Compound & Symmetry & System & Functional & Formation energy of a close antisite pair [eV] \\
\hline
SrV₆O₁₁ & Cmcm & V and Sr on each other's sites, charge: 0 & ML-r2SCAN+U & 4.0 \\